The following values are all machine-learning estimates of the named functional's results, rather than calculations or measurements. Some random noise has been added.

In the case of a single Se atom replacing Ge at the RhTe2/Ge(110) interface (remark: an idealized interface), the interface segregation energy (lowest-energy interface site minus semiconductor bulk site) from surrogate r2SCAN is -1.5 eV.
If you need the binding energy (drop in energy from two distant neutral defects to one neutral pair) for a single N interstitial as a nearest neighbour of Mg occupying one Zn site in ZnS, surrogate HSE06 gives about 0.7 eV.
For Bi(0001) in contact with V-ended aluminium diboride-type VB2(0001) across an interface containing Cr at a coverage of 0.43 ML (remark: not checked against measurements), the work of separation after relaxation expected from surrogate r2SCAN is 2.36 J/m².
Applied to the B-on-Si substitution at the boundary between Si(001) and a film of BaGe (relaxed from COD 2311050) (remark: an idealized interface), surrogate r2SCAN gives the interface segregation energy (lowest-energy interface site minus semiconductor bulk site) as -0.50 eV.
The defect-defect binding energy obtained with surrogate HSE06 for a single Mo interstitial as a nearest neighbour of one Fe atom in an interstitial position in silicon (remark: all defects neutral) is about 1.8 eV.
What does surrogate r2SCAN give for the segregation energy per atom (most stable interface position minus a position inside the semiconductor) of Zn on the Ge sublattice at the plane of contact between ZrSi (FeB type) and Ge(110) (remark: an idealized interface)? -1.18 eV.
Next is one H atom in place of a host Si atom and N on the Ge sublattice on neighbouring sites in SiGe, where surrogate HSE06 puts the pair dissociation energy (energy needed to split the neutral pair into isolated neutral defects) at about 2.4 eV.
Method: surrogate HSE06; property: neutral-state binding energy; structure: the H-on-Si substitution and Sr at a site normally held by Si on neighbouring sites in Si (Fd-3m); value: about 3.2 eV.
The surrogate r2SCAN work of separation after relaxation for Mo(110)/Ga2O3(100) (β-gallia structure) with 10.0 N atoms per square nanometre between film and substrate (remark: not checked against measurements) is 0.8 J/m².
At the surrogate HSE06 level, the defect binding energy (pair and separate parts all uncharged, positive means bound) for a defect pair in anatase TiO2 with one Al atom in an interstitial position next to the Hf-on-Ti substitution is about 0.7 eV.
Applied to the nearest-neighbour configuration of a substitutional Li atom and one Pd atom in place of a host Ge atom in germanium (remark: all defects neutral), surrogate HSE06 gives the pair binding energy as about 0.77 eV.
The surrogate r2SCAN+rVV10 prediction for the relaxed separation work (lower of the values for leaving the impurity on the film or on the substrate) of an interface holding 11.5 Cl atoms per square nanometre between Ag(111) and W5Si3-type Mo5Si3(101) (remark: this method has passed no lab check, and failed one on pairs that react) is 1.1 J/m².
The surrogate r2SCAN number for the relaxed work of adhesion of the AgMg(110)-on-Mg-ended MgB2(0001) (aluminium diboride structure) interface carrying 13.4 atoms/nm² of H (remark: not checked against measurements) is about 0.9 J/m².
When a single C interstitial at the Tl (hcp)/SiGe(110) interface (remark: an idealized interface) is treated with surrogate r2SCAN, the interfacial segregation energy (energy at the preferred interface site, taking the semiconductor interior as zero) is about -0.99 eV.
With the surrogate r2SCAN functional, the relaxed separation energy per unit area for a layer of Ir(001) on a substrate of Ta3N5(011) (pseudobrookite structure) with 1/4 ML of Cl sandwiched between them (remark: not checked against measurements) works out to 0.5 J/m2.
When the dopant-decorated vacancy GaV in Si (Fd-3m) after capturing Na at an interstitial site is treated with surrogate HSE06, the trapping energy (energy released when the neutral cluster binds one more neutral interstitial) is 2.2 eV.
We report the surrogate r2SCAN+rVV10 interfacial work of separation (both surfaces relaxed, impurity retained by the one that binds it more strongly) for La(001) deposited over H at 8.4 atoms per nm² on YF3(010) (β-YF3 structure) (remark: this method failed a lab check: a work of adhesion's change between two substrates) as about 0.87 J/m2.
